Machine-learning estimates, not calculations

compound, symmetry, system, method, result
sinoite (Si2N2O), -, calcium–chlorine complex (Ca_Si–Cl_N), ML-HSE, "pair binding energy (EF at the VBM, isolated defects minus complex) 1.24 eV"
HfZrO4, Pc, "vacancy of Zr next to interstitial Co, an ordered alloy", surrogate HSE, "pair binding energy ((V_Zr–Co_i)′′′′ formed from V_Zr′′′′ + Co_i^×, isolated defects minus complex) 1.42 eV"
monoclinic HfO2, #14, tin–hydrogen complex (Sn_Hf–H_i), ML-estimated HSE, "pair binding energy ((Sn_Hf–H_i)^• formed from Sn_Hf^× + H_i^•, isolated defects minus complex) 0.1 eV"
A-La2O3, -, boron–iodine complex (B_La–I_O), surrogate HSE, "pair binding energy ((B_La–I_O)′′′ formed from B_La′′ + I_O′, isolated defects minus complex) 2.07 eV"
rutile SnO2, P42/mnm, Ta on Sn's site next to Ti on Sn's site, ML-HSE, "pair binding energy (EF at the CBM, isolated defects minus complex) 0.16 eV"
BN, F-43m, interstitial Be next to interstitial Fe, ML-estimated HSE, "pair binding energy ((Be_i–Fe_i)^••• formed from Be_i^•• + Fe_i^•, isolated defects minus complex) -1.07 eV"
zinc-blende InP, -, tin–manganese complex (Sn_In–Mn_i), estimated HSE, "pair binding energy ((Sn_In–Mn_i)^••• formed from Sn_In^• + Mn_i^••, isolated defects minus complex) -0.73 eV"
CuAu-type In0.5Ga0.5As, -, "manganese–yttrium complex (Mn_Ga–Y_In), an ordered alloy", ML-predicted HSE, "pair binding energy ((Mn_Ga–Y_In)′ formed from Mn_Ga′ + Y_In^×, isolated defects minus complex) 0.03 eV"